Estimates for ideal, clean interfaces

Crystal & Method & Remark & Interfacial cleavage energy [J/m^2] \\
\hline
Os(0001) on Ti5Si3(10−10) (Mn5Si3 structure) & ML-predicted r2SCAN+rVV10 & this method has passed no lab check, and failed one on pairs that react & 5.52 \\